At the ML-r²SCAN+rVV10 level, a film of Cu3Sn (001) on MgO (100) (remark: this method failed a lab check) shows a work of separation W_sep of 0.57 J/m2.
At the ML-r²SCAN+rVV10 level, a film of ZrGe2 (021) on Ba3W2O9 (01-12) (remark: this method failed a lab check) shows a work of separation W_sep of 0.61 J/m2.
According to ML-r²SCAN+rVV10, C2 Ni5Ge3(100) on P-3m1 Ag2F(01-11) (remark: this method failed a lab check) has a work of separation W_sep of 1.91 J/m2.
According to ML-r²SCAN+rVV10, P42/mnm V8N(100) on Pnma Co2Si(100) (remark: this method failed a lab check) has a work of separation W_sep of 6.09 J/m2.
At the ML-r²SCAN+rVV10 level, Fm-3m NdS(100) on I4/mcm W2B(101), fit 3 (remark: this method failed a lab check) shows a work of separation W_sep of 2.28 J/m2.
According to ML-r²SCAN+rVV10, a film of FeAs2 (001) on Cu (110), lattice match 4 (remark: this method failed a lab check) has a work of separation W_sep of 2.71 J/m2.
At the ML-r²SCAN+rVV10 level, a film of SrO (100) on VB2 (10-11) (remark: this method failed a lab check) shows a work of separation W_sep of 0.92 J/m2.
At the ML-r²SCAN+rVV10 level, a film of NaCl (100) on SrTa2O6 (100) (remark: this method failed a lab check) shows a work of separation W_sep of 0.56 J/m2.
According to ML-r²SCAN+rVV10, a film of MoP (10-10) on TaC (100) (remark: this method failed a lab check) has a work of separation W_sep of 1.88 J/m2.
At the ML-r²SCAN+rVV10 level, a film of Na2O (110) on NbB2 (10-11) (remark: this method failed a lab check) shows a work of separation W_sep of 1.53 J/m2.
According to ML-r²SCAN+rVV10, a film of NdTe (100) on SiGe (110) (remark: this method failed a lab check) has a work of separation W_sep of 1.46 J/m2.
At the ML-r²SCAN+rVV10 level, a film of WC (10-10) on CuBSe2 (101) (remark: this method failed a lab check) shows a work of separation W_sep of 1.65 J/m2.